ML-r²SCAN predicts that Hf5CoZn4 [P4/mmm] has a Poisson's ratio of 0.313.
ML-r2SCAN+rVV10 gives Ba10SbP3PtN2 [#119] a Poisson's ratio of 0.292.
ML-r2SCAN+rVV10 predicts that Ca5SbTe3PtW2 [#65] has a Poisson's ratio of 0.272.
ML-r²SCAN gives Sr4Y6Mg5Cu15 intermetallic [#111] a Poisson's ratio of 0.322.
ML-r²SCAN gives the manganese cobalt boride MnCo5B2 [#71] a Poisson's ratio of 0.290.
ML-r²SCAN gives Nb2ZnNiO7 [Cmcm] a Poisson's ratio of 0.315.
ML-r2SCAN+rVV10 predicts that the copper iron rhodium telluride CuFeRh2Te4 [#121] has a Poisson's ratio of 0.368.
ML-r²SCAN predicts that the palladium selenide PdSe [#131] has a Poisson's ratio of 0.429.
ML-r²SCAN predicts that Ti2Au2Al intermetallic [#127] has a Poisson's ratio of 0.332.
ML-r²SCAN predicts that Cu(O2)(NO3) [#19] has a Poisson's ratio of 0.287.
ML-r²SCAN predicts that Zr2Mn3Pd intermetallic [#166] has a Poisson's ratio of 0.219.
ML-r²SCAN predicts that the holmium vanadium carbide HoVC2 [#166] has a Poisson's ratio of 0.219.